Estimates for ideal, clean interfaces

ML-predicted r²SCAN+rVV10 predicts that an AlF3(10-14) [R-3c]/SrF2(110) [Fm-3m] stack has a W_sep of 0.58 J/m².